Machine-learning estimates, not calculations

Crystal & Method & Remark & Work of separation [J/m2] \\
\hline
cubic cesium auride (100)/cubic barium zirconate (100) interface & ML-estimated r²SCAN+rVV10 & - & 0.63 \\
Ta(110) on TiSi(210) (FeB structure) & ML-estimated r²SCAN+rVV10 & this method has passed no lab check, and failed one on pairs that react & 4 \\